ML-r2SCAN + SOC predicts that C22H23ClN2O3 (space group P1) has an electronic band gap at the r2SCAN+SOC level of 3.23 eV.